compound & space group & system & functional & remark & result \\
\hline
amorphous As37Si4Te41Se18 & - & - & ML-r2SCAN+rVV10 & a learned potential made the glass & Young's modulus E 18 GPa \\
crystalline Ir3Sc on amorphous HfO2 & - & - & ML-DFT-r2SCAN & a learned potential made the glass; this method failed a lab check & effective work function of the metal on the dielectric 4.3 eV \\
monoclinic CaB$_2$S$_4$O$_{16}$ & C2/c, no. 15 & - & ML-r2SCAN+U and HSE06 & - & ε(0) 5.1 \\
hexagonal YMO & P6$_3$/mmc, no. 194 & (10$\bar{1}$0)-oriented surface & ML-r2SCAN+U & - & surface energy σ 1.1 J m⁻² \\
CsAg2PdF5 & P4/mbm & - & ML-DFT-r2SCAN & - & ε$_∞$ 3.5 \\
PdSeO3 & P21/m & N on O's site & ML-r2SCAN+rVV10 with HSE06 band edges & further charges may be stable & acceptor ionization energy (1-/0) 1.5 eV \\
monoclinic KAu$_3$GeS$_4$ & C2/c, no. 15 & - & ML-r2SCAN+rVV10 & - & electron effective mass m* 0.4 mₑ \\
monoclinic Ag$_2$CdSnSeS$_3$ & Cm, no. 8 & Cr$_\text{Sn}$ defect & ML-DFT-HSE06 & further charges may be stable & acceptor ionization energy (1-/0) 0.8 eV \\
Er on 6H-SiC(000-1) & - & - & ML-DFT-r2SCAN & - & interface energy per unit area 0.8 J m⁻² \\
orthorhombic TiSnO$_4$ & Cmmm, no. 65 & H$_\text{i}$ defect & an ML model of the study of a defect (r2SCAN, against HSE06's band edges) & further charges may be stable & defect formation energy E$_f$ (E$_F$ at midgap, most favorable chemical potentials) -0.4 eV \\
non-crystalline strontium aluminum zirconium hafnium oxynitride (Sr$_{0.35}$Al$_{0.3}$Zr$_{0.19}$Hf$_{0.16}$O$_{1.306}$N$_{0.129}$) & - & - & ML-r2SCAN with HSE06's shift & a learned potential made the glass; this method failed a lab check & predicted Tauc gap 4.5 eV \\
GaIn3O6 & P21 & (010) surface & ML-DFT-r2SCAN & - & surface energy σ 1.4 J m⁻² \\
junction between β-(In$_{0.125}$Ga$_{0.875}$)$_2$O$_3$ and β-Al$_{0.25}$In$_{0.5}$Ga$_{1.25}$O$_3$ grown on β-Al$_{0.75}$Ga$_{1.25}$O$_3$(001) & - & - & an ML model of a dielectric-dependent hybrid + SOC & this method failed a lab check & CBO (β-Al$_{0.25}$In$_{0.5}$Ga$_{1.25}$O$_3$ − β-In$_{0.25}$Ga$_{1.75}$O$_3$) -0.1 eV \\
ZrFeRh4Zn2 & P4/mmm & neutral Rh vacancy, Rh-rich & ML-DFT-r2SCAN & - & E$_f$ 1.7 eV \\
non-crystalline Sn$_{0.45}$Zn$_{0.33}$Al$_{0.11}$In$_{0.11}$O$_x$ & - & - & ML-r2SCAN+rVV10 & a learned potential made the glass & ΔE$_f$ -1.9 eV per atom \\
non-crystalline Si$_{0.69}$Sr$_{0.25}$Zn$_{0.06}$O$_x$ & - & - & ML-r2SCAN+rVV10 & a learned potential made the glass & mass density 3.1 g/cm3 \\